crystal, space group, theory, remark, result
intermetallic CsIr4Al3Hf, P4/nmm, ML-r²SCAN+rVV10, -, predicted energy gap 0.0 eV
a-Si0.59Sr0.41O0.897N0.462, -, ML-r2SCAN meta-GGA, a learned potential made the glass, formation energy -2.4 eV/atom
ZrOs2 on GaN(10-10), -, ML-r2SCAN meta-GGA, -, specific interface energy γ_i 1.1 J m⁻²
amorphous Al48Y28Si16Ta8 oxide, -, an ML model of a learned potential, -, density (d) 4.1 g/cc